crystal  space group  case  method  remark  result
amorphous Si45B37Sr10Ge8 oxide  -  -  ML-r2SCAN with HSE06's shift  a learned potential made the glass; this method failed a lab check  estimated Tauc gap 6.41 eV
BaPdAgGa  P2/m  -  ML-DFT (r2SCAN)  -  shear modulus 18.0 GPa
Eu4Sm2O9  P21/c  neutral O vacancy, O-rich  ML-DFT (r2SCAN)  -  formation energy 4.02 eV
monoclinic MgH2C4O4  #15  -  ML-hybrid DFT (HSE06)  -  estimated band gap 4.52 eV
monolayer ZrNCl on Pb(110)  -  -  ML-r2SCAN+rVV10  -  unrelaxed work of separation 0.31 J/m²
amorphous ZrO2–crystalline RuTi interface  -  -  ML-DFT (r2SCAN)  a learned potential made the glass; this method failed a lab check  effective work function 3.83 eV
Na0.5Ag0.5TaO3/K0.5Na0.5NbO3 on LaGaO3(001)  -  -  an ML model of a dielectric-dependent hybrid + spin-orbit coupling  this method failed a lab check  electron barrier from the first layer into the second -0.85 eV
β-AlIn0.25Ga0.75O3–β-Ga2O3 heterointerface grown on β-AlGaO3(010)  -  -  an ML model of a dielectric-dependent hybrid + spin-orbit coupling  this method failed a lab check  electron barrier from the first layer into the second -0.62 eV
triclinic BaSrXeO6  #2  -  ML-DFT (r2SCAN)  -  shear modulus 22.6 GPa
tetragonal ScCoO2F  #99  -  ML-DFT (r2SCAN)  -  hole mass 5.8 m_e
Pd host with Sc solute at T = 600 K  -  -  ML-DFT (r2SCAN)  -  free energy of segregation to grain boundaries -0.07 eV
orthorhombic ordered In0.5Ga1.5O3  #61  -  ML-r2SCAN+U  -  bulk modulus 174 GPa
monoclinic zinc selenogallate  #5  -  ML-r2SCAN+rVV10 and PBEsol  -  electronic permittivity 7.52
CoGaSe4  C2/m  -  ML-r2SCAN+rVV10  -  shear modulus 23.0 GPa
hexagonal Ba2Cu3Rh(10-10)  #191  -  ML-DFT (r2SCAN)  -  surface energy 0.67 J/m²
orthorhombic Sc8Zn3Si3Ni6Rh2  #71  -  ML-DFT (r2SCAN)  -  phonon-limited resistivity at 300 K 56 μΩ cm